Rough figures, taken from calculations and perturbed at random

formula, symmetry, case, functional, remark, result
2H-MoS2, P63/mmc, C on S's site next to P on S's site, approximate HSE06, C_S–P_S(-2) has its parts in two layers, binding energy (positive if bound) for C_{S}^{-} + P_{S}^{-} -> (C_{S}-P_{S})^{2-} -0.08 eV
monoclinic ZrO2, P21/c, C on O's site next to La on Zr's site, approximate HSE06, -, binding energy (positive if bound) for C_{O}^{+} + La_{Zr}^{-} -> (C_{O}-La_{Zr})^{0} 1.36 eV
cubic Y2O3, Ia-3, Hf on Y's site next to interstitial H, approximate HSE06, -, binding energy (positive if bound) for Hf_{Y}^{+} + H_{i}^{-} -> (Hf_{Y}-H_{i})^{0} 0.04 eV
zinc-blende AsGa, -, complex of a tellurium atom occupying an arsenic lattice site and a tin atom occupying a gallium lattice site, approximate HSE06, -, binding energy (positive if bound) for neutral defects -0.32 eV